Estimated by a model fitted to DFT

Fm-3m Pb(111) on C2/m MgV2O6(001) was studied in ML-estimated r²SCAN+rVV10 (remark: this method failed a lab check: work of separation), where its work of interfacial separation equals 0.4 J m⁻².
a film of BaCu2O2(100) on sodium bismuthate (0001) was studied in ML-estimated r²SCAN+rVV10, where its work of interfacial separation equals 1.24 J m⁻².